A fitted model's guesses for real and hypothetical materials (not simulated directly)

[ML-r2SCAN with HSE06 band edges] FeB4/4H-SiC(0001) stack (remark: this method failed a lab check): E_c − E_F at the interface = 0.70 eV
[ML-r2SCAN+rVV10 with HSE06 band edges] Os(0001) on Nb2O5(110) (B-type pentoxide structure): E_c − E_F at the interface = 1.20 eV
[ML-r2SCAN+U, with HSE06's ε∞] C20H30MnN16O4S2 [P-1, no. 2]: static dielectric constant ε_0 = 4.13
[ML-hybrid DFT (HSE06)] TaTi7Mn7Ni7S29 [R-3m, no. 166]: estimated band gap = 0.00 eV
[ML-DFT (r2SCAN)] SrLaAgGe [P1, no. 1]: formation energy from the elements = -0.58 eV atom⁻¹
[ML-DFT (r2SCAN)] glassy Co0.38La0.16P0.46 (remark: a learned potential made the glass): formation energy per atom (E_form) = -0.73 eV atom⁻¹
[ML-hybrid DFT (HSE06)] AlC2Fe [R3m, no. 160]: estimated band gap = 0.00 eV
[ML-DFT (r2SCAN)] Sr3Th2NpN6 [C2/m, no. 12]: electron effective mass m* = 0.53 m_0
[ML-HSE06 + SOC] interface of GaAs0.4375Sb0.5625 with In0.0625Ga0.9375Sb grown on In0.875Ga0.125As(110) (remark: this method failed a lab check): conduction-band offset (In0.0625Ga0.9375Sb minus GaAs0.4375Sb0.5625) = 0.49 eV
[ML-r2SCAN+rVV10] BL CrTe (remark: this method failed a lab check): interlayer separation energy = 0.410 J/m²
[ML-r2SCAN+rVV10] bilayer MoPdSeO6 (remark: this method failed a lab check): interlayer separation energy = 0.495 J/m²
[ML-DFT (r2SCAN)] glassy silicon boron oxynitride (B/(Si+B) = 0.19, N/(N+O) = 0.29) (remark: a learned potential made the glass): low-frequency dielectric constant = 4.71
[ML-DFT (r2SCAN)] Pd2Si/AlGaAs2(001) stack: interfacial energy = 1.00 J/m²
[ML-DFT (r2SCAN)] YScPa2Si3O14 [P4/mmm, no. 123]: electron effective mass m* = 24.0 m_0
[ML-HSE06 + SOC] interface of Cd0.25Mg0.75Se0.6875Te0.3125 with Hg0.25Mg0.75Se grown on In0.375Al0.625As(001) (remark: this method failed a lab check): valence-band offset (Cd0.25Mg0.75Se0.6875Te0.3125 minus Hg0.25Mg0.75Se) = 0.49 eV
[ML-r2SCAN with HSE06 band edges] Mg2Ti3O8 [P63mc], F on O's site (remark: further charges may be stable): (+1/0) donor level above the valence band = 3.69 eV
[ML-HSE06 + SOC] interface of Si0.0625Ge0.9375 with Cd0.3125Mg0.6875S grown on In0.375Ga0.625P(001) (remark: this method failed a lab check): valence-band offset (Si0.0625Ge0.9375 minus Cd0.3125Mg0.6875S) = 2.48 eV
[ML-DFT (r2SCAN)] amorphous Co61Y14B14Si11 (remark: a learned potential made the glass; the modulus is about 15% above a fully relaxed glass's): Young's modulus (Y) = 130 GPa
[ML-DFT (r2SCAN)] GdSi/CdS(0001) stack: interfacial energy = -1.60 J/m²
[ML-r2SCAN with HSE06 band edges] RbInO2 [R-3m, no. 166], tin substituting for indium (remark: further charges may be stable): (+1/0) donor level above the valence band = 3.39 eV
[ML-r2SCAN with HSE06's shift] glassy Sb0.34Se0.44S0.22 (remark: a learned potential made the glass; this method failed a lab check): estimated Tauc bandgap E_g = 1.36 eV
[ML-r2SCAN+rVV10] Na2PdBr4 [C2/m, no. 12]: formation energy from the elements = -1.14 eV atom⁻¹
[ML-r2SCAN+rVV10] orthorhombic LaAsTe(101)/rhombohedral RbSmO2(0001) junction (remark: this method failed a lab check): work of interfacial separation = 0.36 J/m²
[ML-r2SCAN+rVV10] Se16H13BrOCr [Cc, no. 9]: estimated band gap = 0.60 eV